Q: What does ML-r2SCAN+rVV10 give for ordered Cs2TlIrBr1.5Cl4.5 (space group Fm-3m)?
A: The formation energy is -1.43 eV per atom.